Estimated by a model fitted to DFT

When the complex formed by a rhenium atom occupying a magnesium lattice site and interstitial vanadium in Mg1 O1 is calculated with ML-predicted HSE06 hybrid DFT (remark: shallow levels aren't counted), the transition level above valence band (0/-1) is 5.92 eV.
We ran surrogate HSE06 hybrid DFT on the Ag_Sc-Mg_Sc associate in cubic Sc2O3 (remark: shallow levels aren't counted) and found that its transition level above valence band (0/-1) is 1.09 eV.